A fitted model's guesses for possibly hypothetical materials (not first-principles results).

Compound, Symmetry, Theory, Hole effective mass m_p* [m0]
KGdMnSe3, No. 63, ML-r2SCAN+rVV10, 2.67